Rough figures, taken from calculations and perturbed at random

We ran approximate HSE06 on the C monovacancy and an interstitial H atom side by side in 3C-SiC (F-43m) and found that its stabilization energy of the pair in v_C(+1) + H_i(-1) → v_C–H_i(0) is 1.85 eV. We ran approximate HSE06 on the In_Hf-S_O complex in monoclinic HfO2 (remark: In_Hf–S_O(+5) can rearrange into a lower defect; In_Hf–S_O(+5) may not be converged; the host may rearrange around S_O(+6); S_O(+6) may not be converged; a level of In_Hf–S_O may be missing) and found that its binding energy (positive if they attract) (In_Hf(-1) + S_O(+6) → In_Hf–S_O(+5)) is 1.93 eV. When S occupying one O site and the P_Si substitutional defect on neighbouring sites in α-quartz SiO2 is calculated with approximate HSE06, the charge-neutral pair binding energy is 0.47 eV.